Predictions of a model fitted to DFT for materials that may not exist (not simulated directly)

crystalline TaW in contact with ZrO2
functional: ML-r2SCAN meta-GGA
remark: a learned potential made the glass
unrelaxed W_sep: 3.58 J m-2

Ni3Ti in contact with Al2O3, interfacial oxygen 7 nm⁻²
functional: ML-r2SCAN meta-GGA
remark: a learned potential made the glass
unrelaxed W_sep: 2.94 J m-2

crystalline Ta3Ni in contact with ZrO2, interfacial oxygen 2 nm⁻²
functional: ML-r2SCAN meta-GGA
remark: a learned potential made the glass
unrelaxed W_sep: 3.83 J m-2

crystalline TiZrC2 in contact with ZrO2, interfacial oxygen 7 nm⁻²
functional: ML-r2SCAN meta-GGA
remark: a learned potential made the glass
unrelaxed W_sep: 3.27 J m-2